Predictions of a model fitted to DFT (not calculations)

With ML-r²SCAN, we obtain for Cs<sub>6</sub>Sr<sub>5</sub>Ca<sub>2</sub>Mn<sub>6</sub>As<sub>2</sub>O<sub>19</sub> [#2] an energy difference from the first conduction band to the next with the same spin of 0.1 eV. With ML-r2SCAN+rVV10, we obtain for C<sub>14</sub>H<sub>18</sub>CuCr<sub>4</sub>N<sub>10</sub>O<sub>13</sub> [#2] an energy difference from the first conduction band to the next with the same spin of 0.3 eV. With ML-r2SCAN+U, we obtain for V3Ni3As2PO18 [P21/c] an energy difference from the first conduction band to the next with the same spin of 0.0 eV. Calculations on CsAc2FeO6 [C2/c] with ML-r2SCAN+U yield an energy difference from the first conduction band to the next with the same spin of 0.0 eV. With ML-r²SCAN, we obtain for Ba4Np2In2FeO14 [P21/c] an energy difference from the first conduction band to the next with the same spin of 0.0 eV. With ML-r2SCAN+rVV10, we obtain for Gd<sub>2</sub>IF<sub>5</sub> [#6] an energy difference from the first conduction band to the next with the same spin of 0.0 eV. With ML-r2SCAN+U, we obtain for Ce<sub>2</sub>W<sub>3</sub>O<sub>12</sub> [#15] an energy difference from the first conduction band to the next with the same spin of 0.0 eV. Calculations on NaLi<sub>2</sub>MnO<sub>4</sub> [#31] with ML-r2SCAN+U yield an energy difference from the first conduction band to the next with the same spin of 0.0 eV. Calculations on Na<sub>2</sub>CeBiS<sub>4</sub> [#10] with ML-r2SCAN+rVV10 yield an energy difference from the first conduction band to the next with the same spin of 0.2 eV. Calculations on Sr<sub>6</sub>Zn<sub>3</sub>GaRuW<sub>3</sub>O<sub>21</sub> [#160] with ML-r²SCAN yield an energy difference from the first conduction band to the next with the same spin of 0.4 eV. With ML-r2SCAN+U, we obtain for SrV2O(AsO4)2 [Pnma] an energy difference from the first conduction band to the next with the same spin of 0.0 eV. With ML-r2SCAN+U, we obtain for CuInTeO6 [P42nm] an energy difference from the first conduction band to the next with the same spin of 0.0 eV. Calculations on CaEuAg<sub>2</sub>Te<sub>2</sub>F<sub>2</sub> [#99] with ML-r²SCAN yield an energy difference from the first conduction band to the next with the same spin of 0.6 eV. Calculations on Tl<sub>2</sub>ThPu<sub>3</sub>O<sub>12</sub> [#12] with ML-r²SCAN yield an energy difference from the first conduction band to the next with the same spin of 0.1 eV. With ML-r2SCAN+rVV10, we obtain for NdMnInS<sub>3</sub> [#11] an energy difference from the first conduction band to the next with the same spin of 0.1 eV. Calculations on potassium lead uranium sulfide (K3Pb2US6) [C2/m, monoclinic] with ML-r2SCAN+rVV10 yield an energy difference from the first conduction band to the next with the same spin of 0.0 eV.